A fitted model's guesses for real and hypothetical materials (not simulated directly)

When largely disordered NiTa on amorphous Al2O3 with 7 O/nm² between them is calculated with ML-r²SCAN (remark: a learned potential made the glass), the rigid work of separation is 2.29 J/m².
When amorphous Fe78Hf13B9 oxide is calculated with ML-r2SCAN+rVV10 (remark: a learned potential made the glass), the elastic modulus (E) is 102 GPa.
We ran ML-r²SCAN on Co with Mo in solid solution (500 K) and found that its free energy change per solute atom on segregation from the bulk to grain boundaries is -0.28 eV.
When InS (space group P42/m) is calculated with ML-r2SCAN and HSE06, the electronic contribution to the dielectric constant is 5.82.
When a fergusonite GdNbO<sub>4</sub>(110)/double perovskite Ca<sub>3</sub>WO<sub>6</sub>(010) junction is calculated with ML-r2SCAN+rVV10 (remark: this method failed a lab check), the interface separation energy is 1.52 J/m².
We ran ML-r2SCAN+rVV10 with HSE06 band edges on a Ru dopant on a Ti site (Ru<sub>Ti</sub>) in TiSe<sub>2</sub> (space group P2<sub>1</sub>/c, #14) (at the defect's most favorable μ limit) (remark: further charges may be stable) and found that its formation energy (E<sub>F</sub> = E<sub>g</sub>/2) is 0.94 eV.
When Rh<sub>3</sub>Sn<sub>6</sub>Ni<sub>2</sub>Cu (space group P6<sub>3</sub>mc, #186) is calculated with ML-r²SCAN, the B<sub>0</sub> is 129 GPa.
We ran ML-r²SCAN on MgAgPS<sub>4</sub> (space group Pna2<sub>1</sub>, #33) and found that its static relative permittivity is 7.6.
We ran ML-r2SCAN+rVV10 on CdSe (space group F-43m, #216) and found that its mean κ<sub>lat</sub> at room temperature with no phonon–isotope scattering (r2SCAN phonon BTE) is 7.2 W/(m·K).
When an Au<sub>3</sub>Zn/Ge(110) Schottky contact is calculated with ML-r2SCAN with HSE06 band edges (remark: this method failed a lab check), the electron injection barrier is 0.67 eV.
When an Ir<sub>2</sub>Si/GaN(0001) Schottky contact is calculated with ML-r2SCAN with HSE06 band edges (remark: this method failed a lab check), the electron injection barrier is 1.23 eV.
When a neutral monovacancy (v<sub>Y</sub>) in Y (space group Fm-3m, #225) (Y-rich conditions) is calculated with ML-r²SCAN, the energy of formation is 1.74 eV.
When the marcasite-type CuSe<sub>2</sub>(010)/cubic BaSnO<sub>3</sub>(100) interface is calculated with ML-r2SCAN+rVV10 with HSE06 band edges (remark: this method failed a lab check), the electron injection barrier is 1.22 eV.
We ran ML-r2SCAN+rVV10 on a neutral missing Zn atom (v<sub>Zn</sub>) in ZnSiAs<sub>2</sub> (space group Pmc2<sub>1</sub>, #26) (Zn-rich conditions) and found that its energy of formation is 1.94 eV.
We ran ML-r²SCAN on C8H10N4Se2 (space group C2/c) and found that its B<sub>0</sub> is 10.7 GPa.
We ran ML-HSE06 on AgUF<sub>7</sub> (space group Imma, #74) and found that its electronic contribution to the dielectric constant is 2.40.
We ran an ML model of the study of adsorption in HSE06 (starting from r2SCAN's structures) on the Hf<sub>4</sub>C<sub>5</sub> (201) surface (space group C2/m, #12) and found that its E<sub>ads</sub>(O) from HSE06 is -0.85 eV.
We ran ML-HSE06 on glassy GeSiSe (atomic ratio Ge:Si:Se = 18:5:77) (remark: a learned potential made the glass) and found that its predicted energy gap excluding band tails is 2.43 eV.
We ran ML-HSE06 with spin–orbit coupling on In0.3125Ga0.6875As/MgSe on InP(001) (remark: this method failed a lab check) and found that its band offset VBM(In<sub>0.3125</sub>Ga<sub>0.6875</sub>As) − VBM(MgSe) is 1.89 eV.
We ran ML-r2SCAN with HSE06 band edges on Fe on the Pt site (Fe<sub>Pt</sub>) in Fe<sub>6</sub>PtGe<sub>2</sub>O<sub>9</sub> (space group Fm-3m, #225) (remark: further charges may be stable) and found that its trap level E<sub>t</sub> − E<sub>v</sub> (+/0) is 0.96 eV.
When CaHfO3/KTa0.5Nb0.5O3 on La0.5Y0.5Al0.5Sc0.5O3(001) is calculated with an ML model of a dielectric-dependent hybrid with spin–orbit coupling (remark: this method failed a lab check), the band offset VBM(CaHfO<sub>3</sub>) − VBM(KTa<sub>0.5</sub>Nb<sub>0.5</sub>O<sub>3</sub>) is -0.16 eV.
We ran ML-r²SCAN on GeSiAs<sub>2</sub> (space group R3m, #160) (at a temperature of 300 K) and found that its κ<sub>lat</sub> without phonon-isotope scattering is 41 W/(m·K).
We ran an ML model of an optimally tuned hybrid with spin-orbit coupling on BaMo(BO3)2 (space group P-1) and found that its predicted VBM–CBM gap is 2.78 eV.
When Al on Si's site in Na2SiO2(OH)2·4H2O (space group P-1) is calculated with ML-r2SCAN+rVV10 with HSE06 band edges (remark: further charges may be stable), the trap level E<sub>t</sub> − E<sub>v</sub> (0/−) is 2.26 eV.